Estimated by a model fitted to DFT

- baddeleyite-type hafnium(IV) oxide, Ni–Ca complex (Ni_i–Ca_Hf): ML-predicted hybrid DFT (HSE06) (remark: shallow levels aren't counted) trap level Et − Ev (2+/+) 0.26 eV
- anatase titanium(IV) oxide, S–Nb complex (S_O–Nb_Ti): estimated hybrid DFT (HSE06) complex binding energy for Fermi level at the conduction band minimum (energy cost of separating the pair) -0.12 eV
- 4H-carborundum, Na–S complex (Na_i–S_C): surrogate hybrid DFT (HSE06) (remark: shallow levels aren't counted) trap depth Ec − Et (2+/+) 1.08 eV
- gallium monoarsenide (GaAs), Ta–In complex (Ta_Ga–In_Ga): ML-estimated hybrid DFT (HSE06) complex binding energy for (In_Ga–Ta_Ga)• formed from In_Ga× + Ta_Ga• (energy cost of separating the pair) 0.05 eV